Neural-network predictions for possibly hypothetical materials (not simulated directly).

Calculations on the monoclinic Bi2Se3O10(100)/cubic Si(110) heterointerface with ML-r²SCAN+rVV10 with HSE06 band edges yield a valence offset (film less substrate) of -2.8 eV.
With ML-r²SCAN+rVV10 with HSE06 band edges, we obtain for the rock-salt KI(100)/α-CdP2(100) heterointerface a valence offset (film less substrate) of -1.9 eV.
Calculations on the monoclinic Ba2Bi2O5(100)/cation-ordered rock-salt Li3NbO4(100) heterointerface with ML-r²SCAN+rVV10 with HSE06 band edges yield a valence offset (film less substrate) of 1.4 eV.
Calculations on Pmn21 Cu2HgSiS4(110) on Pn-3m Ag2O(111) with ML-r²SCAN+rVV10 with HSE06 band edges yield a valence offset (film less substrate) of 0.0 eV.
With ML-r²SCAN+rVV10 with HSE06 band edges, we obtain for the hexagonal Si3N4(10-10)/monoclinic Zn2V2O7(110) heterointerface a valence offset (film less substrate) of 1.5 eV.
With ML-r²SCAN+rVV10 with HSE06 band edges, we obtain for the cubic Si(110)/cubic SrTiO3(100) heterointerface a valence offset (film less substrate) of 2.6 eV.
With ML-r²SCAN+rVV10 with HSE06 band edges, we obtain for the cubic Gd2O3(110)/rhombohedral MgPSe3(0001) heterointerface (remark: 4f levels left out) a valence offset (film less substrate) of 0.8 eV.
Calculations on the tetragonal BaWO4(101)/orthorhombic GeAsSe(001) heterointerface with ML-r²SCAN+rVV10 with HSE06 band edges yield a valence offset (film less substrate) of -0.9 eV.
Calculations on the monoclinic LaTaO4(001)/hexagonal ZnS(10-10) [4H polytype] heterointerface with ML-r²SCAN+rVV10 with HSE06 band edges yield a valence offset (film less substrate) of -1.6 eV.
Calculations on Fm-3m LaP(100) on I4/mmm Bi2O2Se(112) with ML-r²SCAN+rVV10 with HSE06 band edges yield a valence offset (film less substrate) of 1.2 eV.
With ML-r²SCAN+rVV10 with HSE06 band edges, we obtain for the γ-Sr2GeSe4(100)/trigonal Sm2O2S(0001) heterointerface, lattice match 3 (remark: 4f levels left out) a valence offset (film less substrate) of 0.2 eV.
With ML-r²SCAN+rVV10 with HSE06 band edges, we obtain for the rock-salt LiF(100)/chalcopyrite MgGeP2(001) heterointerface a valence offset (film less substrate) of -5.3 eV.
Calculations on the tetragonal Sr3Ti2O7(001)/cubic BaO(100) heterointerface with ML-r²SCAN+rVV10 with HSE06 band edges yield a valence offset (film less substrate) of -0.4 eV.
Calculations on the tetragonal TmOI(001)/cubic CdTe(100) heterointerface with ML-r²SCAN+rVV10 with HSE06 band edges (remark: 4f levels left out) yield a valence offset (film less substrate) of -1.7 eV.
With ML-r²SCAN+rVV10 with HSE06 band edges, we obtain for the cubic CeO2(110)/orthorhombic Pb2OClF(001) heterointerface a valence offset (film less substrate) of 0.0 eV.
Calculations on the hexagonal InN(10-10)/orthorhombic KAuO2(011) heterointerface with ML-r²SCAN+rVV10 with HSE06 band edges yield a valence offset (film less substrate) of 1.2 eV.
With ML-r²SCAN+rVV10 with HSE06 band edges, we obtain for the anti-PbCl2-type Cs2S(100)/rock-salt MgO(100) heterointerface a valence offset (film less substrate) of 2.6 eV.
With ML-r²SCAN+rVV10 with HSE06 band edges, we obtain for C2/c LaNbO4(010) on I-42d CuGaS2(101) a valence offset (film less substrate) of -2.8 eV.
With ML-r²SCAN+rVV10 with HSE06 band edges, we obtain for the tetragonal SnO2(100)/orthorhombic Sr2Sn(001) heterointerface a valence offset (film less substrate) of -3.4 eV.
Calculations on the cubic GeTe(111)/orthorhombic GeS(001) heterointerface with ML-r²SCAN+rVV10 with HSE06 band edges yield a valence offset (film less substrate) of 0.8 eV.
With ML-r²SCAN+rVV10 with HSE06 band edges, we obtain for P63mc BeO(11-20) on I-42m Cu2CdSnTe4(001) a valence offset (film less substrate) of -4.1 eV.
Calculations on P4/nmm WO3(001) on I41/a CaMoO4(001) with ML-r²SCAN+rVV10 with HSE06 band edges yield a valence offset (film less substrate) of -0.3 eV.
With ML-r²SCAN+rVV10 with HSE06 band edges, we obtain for Pm-3m KMgF3(100) on P-4m2 AlInAs2(100) [zincblende (110)] a valence offset (film less substrate) of -5.2 eV.
With ML-r²SCAN+rVV10 with HSE06 band edges, we obtain for the rhombohedral LaAlO3(10-14)/cubic NaCl(110) heterointerface a valence offset (film less substrate) of 1.0 eV.
Calculations on the hexagonal AlN(11-20)/cubic Si(110) heterointerface with ML-r²SCAN+rVV10 with HSE06 band edges yield a valence offset (film less substrate) of -2.9 eV.
Calculations on Pnma GdScO3(100) on Pnma MgB4(001), fit 3 with ML-r²SCAN+rVV10 with HSE06 band edges (remark: 4f levels left out) yield a valence offset (film less substrate) of -3.9 eV.
Calculations on the tetragonal Ba2OTe(001)/orthorhombic antiperovskite Sr3SiO(100) heterointerface with ML-r²SCAN+rVV10 with HSE06 band edges yield a valence offset (film less substrate) of -2.6 eV.
With ML-r²SCAN+rVV10 with HSE06 band edges, we obtain for the cubic SiC2N4(110)/hexagonal MoSe2(0001) heterointerface a valence offset (film less substrate) of -2.3 eV.
With ML-r²SCAN+rVV10 with HSE06 band edges, we obtain for the monoclinic BiScO3(010)/cubic RbMnF3(100) heterointerface a valence offset (film less substrate) of -0.2 eV.
With ML-r²SCAN+rVV10 with HSE06 band edges, we obtain for R-3m Cs2O(0001) on I-42d CuAlS2(110) a valence offset (film less substrate) of 2.1 eV.
With ML-r²SCAN+rVV10 with HSE06 band edges, we obtain for the orthorhombic MgB4(100)/tetragonal CuInS2(101) heterointerface a valence offset (film less substrate) of 1.4 eV.
Calculations on the trigonal SnS2(0001)/hexagonal BeO(0001)A heterointerface with ML-r²SCAN+rVV10 with HSE06 band edges yield a valence offset (film less substrate) of 1.0 eV.